{"compound": "monoclinic Hf3Mg6V4Pd15", "space_group": "Pm", "method": "ML-DFT-r2SCAN", "ωp [eV]": 2.14}
{"compound": "orthorhombic MoAgSb", "space_group": "Fddd", "method": "ML-DFT-r2SCAN", "ωp [eV]": 2.73}
{"compound": "tetragonal Ti3AlFeRh2S", "space_group": "I4mm", "method": "ML-DFT-r2SCAN", "ωp [eV]": 2.67}
{"compound": "tetragonal CrIr6Ga", "space_group": "P4/mmm", "method": "ML-DFT-r2SCAN", "ωp [eV]": 5.03}
{"compound": "orthorhombic Mn5Al2Si3", "space_group": "Pmmm", "method": "ML-DFT-r2SCAN", "ωp [eV]": 2.78}
{"compound": "MnCoPtAl", "space_group": "P4/nmm", "method": "ML-DFT-r2SCAN", "ωp [eV]": 4.86}
{"compound": "CeBe3B2", "space_group": "P6/mmm", "method": "ML-DFT-r2SCAN", "ωp [eV]": 3.58}
{"compound": "Mg2CuZn2", "space_group": "Cmc21", "method": "ML-DFT-r2SCAN", "ωp [eV]": 6.10}